These calculated values have been blurred a little, so none is exact.

[approximate DFT-r2SCAN] The unrelaxed Wad for a Ru3Mo/amorphous silica gate stack (remark: a learned potential made the glass) is 0.9 J m⁻².
With exchange and correlation described by approximate r2SCAN+rVV10 with HSE06 band edges, the conduction band step from the bottom layer to the top layer for ZrSSe on PtTe2 (remark: unreliable, as it has next to no gap) is -0.44 eV.
Property: conduction band step from the first layer to the second layer; system: an In0.1875Al0.5Ga0.3125Sb/AlAs0.5Sb0.5 heterostructure on In0.9375Al0.0625As(001); approximate HSE06 + spin-orbit coupling value: -0.41 eV.
With the approximate HSE06 + spin-orbit coupling functional, the valence band step from the second layer to the first layer for an In0.125Al0.875N/Al0.25Ga0.75N heterostructure on GaN(0001) (remark: this method failed a lab check: barrier for holes) works out to about -0.2 eV.
At the approximate DFT-HSE06 level, the association energy (positive = bound) for neutral defects for the Y_Hf–Sc_Hf complex in hafnium zirconium oxide HfZrO4 (Pc, no. 7, an ordered alloy) is 0.83 eV.
In the case of interstitial Cl at the Ge/Si(001) interface (0.84×10¹⁴ per cm²) (remark: another sort of site lies lower), the segregation energy from bulk Ge from approximate DFT-r2SCAN is -0.35 eV.
With the approximate r2SCAN+rVV10 functional, the work per unit area to rigidly separate the interface for monolayer InSe on Rh(111) works out to 0.86 J m⁻².
